{"compound": "A15 tungsten", "system": "isolated Pt impurity", "method": "ML-r²SCAN", "enthalpy of dissolution of the solute from its elemental form [eV]": -0.1}
{"compound": "Cr₃As (chromium arsenide)", "space_group": "Pm3̄n, #223", "system": "chromium interstitial migration, path: the easiest", "method": "ML-r2SCAN on a learned potential's paths", "barrier height for migration [eV]": 0.6}
{"compound": "amorphous C66Si26H6N2 at 2.289 g/cm³", "method": "ML-r2SCAN+rVV10", "remark": "a learned potential made the glass", "modulus of elasticity in tension [GPa]": 180}
{"compound": "Gd₄MnCuSi₂Ge₂", "space_group": "P1, #1", "method": "ML-r²SCAN", "Drude plasma frequency [eV]": 1.7}
{"compound": "Co₂Si (100) (Pnma) on top of Ag₂BaGeS₄ (100) (I4̄2m)", "method": "ML-r2SCAN+rVV10", "remark": "this method failed a lab check", "interface separation energy [J/m^2]": 2.1}
{"compound": "amorphous Zr0.7Hf0.3O2 on Si", "method": "ML-r2SCAN with hybrid band edges", "remark": "a learned potential made the glass; this method failed a lab check", "CBO (Zr₀.₇Hf₀.₃O₂ minus Si) [eV]": 1.2}
{"compound": "CrNb₃Se₈ (chromium niobium selenide)", "space_group": "R3m, #160", "system": "neutral vacancy on the niobium sublattice (V_Nb), μ_Nb at the Nb-rich limit", "method": "ML-r²SCAN", "E_form [eV]": 4.7}
{"compound": "Ni₅Ga₃/AlN (0001̄)", "method": "ML-r²SCAN", "γ_int [J/m^2]": 2.1}